Ag2ZnSiTe4 in I-42m, temperature: 300 by ML-r²SCAN+rVV10 -> isotopically pure average lattice thermal conductivity at 300 K (r2SCAN, BTE) 1.23 W/(m·K)
amorphous Zn39Si28W23Mg10 oxide by ML-r²SCAN with HSE06's shift (remark: a learned potential made the glass; this method failed a lab check) -> predicted Eg (Tauc) 4.45 eV
glassy Si₀.₆₅Mg₀.₂₆B₀.₀₉O₁.₆₉₅ by ML-r²SCAN with HSE06's shift (remark: a learned potential made the glass; this method failed a lab check) -> predicted Eg (Tauc) 6.52 eV
Sr₆In₆Ag₂P₃Au in P6̄2m, No. 189 by ML-r2SCAN meta-GGA -> resistivity ρ at 300 K 53 uOhm cm
Mg₂MoO₄ in P4₁22, No. 91 by ML-r²SCAN+U -> electron effective mass 9.8 m_0
(112̄) Eu(BF₄)₂ surface in C2/m, No. 12, from the bulk band edges by ML-HSE06 hybrid DFT -> ionization energy 6.62 eV
largely disordered CrSr on amorphous HfO2 by ML-r2SCAN meta-GGA (remark: a learned potential made the glass; this method failed a lab check) -> eWF 3.31 eV
glassy Hf₀.₈₉Zr₀.₀₇La₀.₀₄O₁.₉₈ by ML-r²SCAN+rVV10 (remark: a learned potential made the glass) -> E_form -3.74 eV/atom
Ba₄Ga₂Te₂S₅ in P4/mbm, No. 127 by ML-r2SCAN meta-GGA -> predicted VBM–CBM gap 2.46 eV
Au₂CuB₅ in Amm2, No. 38 by ML-r2SCAN meta-GGA -> compression modulus 172 GPa
orthorhombic Bi₂GeO₅(100) grown on kesterite-type Cu₂ZnSnS₄(001) by ML-r²SCAN+rVV10 (remark: this method failed a lab check) -> ideal work of separation 0.93 J/m2
Li₆Mg₄H₁₂N₃F₁₇ in P4̄2m, No. 111 by ML-r2SCAN meta-GGA -> predicted VBM–CBM gap 7.01 eV
PbTiO₃/KNbO₃ heterojunction on a (001) SrSnO₃ substrate by an ML model of a dielectric-dependent hybrid + SOC (remark: this method failed a lab check) -> hole barrier from the first layer into the second layer 0.87 eV
Mg on top of Ga₂AsSb(110) by ML-r2SCAN meta-GGA -> interface energy per unit area -0.14 J/m2
Ti₂₂PdC₁₈N₃ in P4mm, No. 99 by ML-r2SCAN meta-GGA -> resistivity ρ at 300 K 38.1 uOhm cm
Y₆CI₁₂ in I4₁md, No. 109 by ML-DFT (PBEsol) -> rigidity modulus 10.8 GPa